Estimates, from a fitted model

# ML-estimated bulk modulus [GPa]; ML-estimated linear thermal expansivity [10⁻⁶/K]
K3Mg3CoSb3As: 28.6 22
O13V2: 15.9 26
Cd2N6 (No. 14): 37.4 21
BaK7C3S3I3O3: 17.3 30
VTa9O25: 167 1.2
LaSm3S6: 76 12
SmAs5Mo2: 122 10
Ti0.32V0.68: 139 8
Li7Co3O8: 106 17
Fe4Si2WO11: 132 7.7
K2NbPtI6Cl5: 13.4 34
LiCaScF6: 65 13
YHf4P12: 124 9
LaOs4Mn12 (Im-3): 152 13
ZrGe: 130 10
W0.6Mo0.4NbCl: 94 9
antiperovskite GaNi3N: 188 11
Ti0.6Zr0.4B2: 241 6.5
FeSbBr6: 11.5 29
NiCl: 32.4 24
Ga0.04Al0.76Co6.32W0.88: 209 11
Sc13Ge4: 73 12
Co0.98Mn0.02S1.33: 106 10
Mn0.19Pb0.81F2 (Fm-3m): 60 22
Fe2Ir3O8: 224 6.0
Mg0.16Mn0.84Cr2O4: 198 5.6
NaPFe: 56 21
Er2HfO5: 151 7.6
Sc2Sn4N6C: 70 9
LiLu2As2ClO12: 91 13
Nb2AgC: 171 7.1
FeCoO2: 164 10